None of the values below was calculated or measured; each is a machine-learned estimate of what the named method would yield. Some random noise has been added.

The ML-estimated HSE06 number for the binding energy of the complex (neutral pair from neutral constituents, positive means attraction) of interstitial C next to interstitial Ti in diamond-cubic Ge (Fd-3m) is about 2.1 eV.
The table lists the ML-estimated HSE06 binding energy (positive if they attract) (between neutral defects) for the Li_{i}–Ru_{Ge} center in zinc-blende Si0.5Ge0.5 (F-43m, #216, an ordered alloy) as 1.64 eV.
ML-estimated HSE06 puts the complex binding energy for neutral defects (energy cost of separating the pair) for P on Ge's site next to interstitial Fe in diamond-cubic Ge (Fd-3m) at about 1.0 eV.
When a silver interstitial defect complexed with a hafnium interstitial defect in diamond cubic silicon is treated with ML-estimated HSE06, the pairing energy for neutral defects (energy released on pairing) is about 1.0 eV.
The predicted association energy (positive means attraction) for neutral pair from neutral constituents for a cobalt–molybdenum defect pair (Coᵢ–Mo_Si) in diamond cubic Si, using ML-estimated HSE06, is 1.77 eV.
Method: ML-estimated HSE06; property: complex binding energy for neutral defects (positive if bound); structure: a pair made of a substitutional yttrium dopant and a substitutional nickel dopant in diamond cubic Si; value: 1.7 eV.
The value we adopt for the ML-estimated HSE06 total neutral-cluster binding energy of a vacancy whose nearest neighbours include one S and two Se in α-germanium is 6.5 eV.
The total association energy (energy released when the vacancy and all dopants come together, all species neutral) for the B4V complex in diamond cubic silicon, according to ML-estimated HSE06, is 2.7 eV.
If you need the incremental binding energy (separate cluster and interstitial minus the combined complex, all neutral) for an extra Fe atom between lattice sites bound to a monovacancy with four Be substituted in its first shell in diamond-cubic Ge (Fd-3m, No. 227), ML-estimated HSE06 gives 1.87 eV.
Next is Au on Ge's site next to In on Ge's site in diamond-cubic Ge (Fd-3m), where ML-estimated HSE06 puts the pair binding energy for neutral pair from neutral constituents (> 0 is attractive) at 0.7 eV.
The short answer is that the ML-estimated HSE06 association energy for neutral pair from neutral constituents (isolated defects minus complex) for a pair made of the cobalt interstitial and the hydrogen interstitial (Coᵢ–Hᵢ) in Si is 1.99 eV.
The binding energy (positive if they attract) (between neutral defects) for a complex of Co in an interstitial position and a substitutional As dopant in Ge (germanium), according to ML-estimated HSE06, is about 0.6 eV.
Method: ML-estimated HSE06; property: pairing energy (> 0 is attractive) for neutral defects; structure: Nb at the Si position next to a missing Ge atom (Nb_Si–v_Ge) in zinc-blende Si₀.₅Ge₀.₅ (ordered arrangement of the alloy atoms); value: 2.26 eV.
For the complex formed by a Nb interstitial defect and a Nb interstitial defect in Ge, we find the ML-estimated HSE06 binding energy (positive if they attract) (between neutral defects) to be 1.9 eV.
In the ML-estimated HSE06 description of the complex formed by B replacing Si and C at an interstitial site in zinc-blende SiGe (chemically ordered alloy), the binding energy E$_{b}$ (neutral pair from neutral constituents, positive = bound) is 1.42 eV.
Within the ML-estimated HSE06 approximation, the Eb (neutral pair from neutral constituents, energy cost of separating the pair) for a defect pair of a niobium substitutional on germanium and a sulfur substitutional on germanium (Nb_{Ge}–S_{Ge}) in zinc-blende SiGe (atomically ordered alloy) takes the value about 1.3 eV.
Entry for one F atom in an interstitial position added to a dopant-vacancy complex of composition Zn2V in diamond cubic Si (Fd-3m) (remark: all defects neutral): ML-estimated HSE06 interstitial-to-cluster binding energy = about 3.1 eV.
This section concerns a pair made of substitutional zinc and substitutional zinc in Si (elemental silicon), whose binding energy (positive if they attract) (between neutral defects) in ML-estimated HSE06 is 1.2 eV.
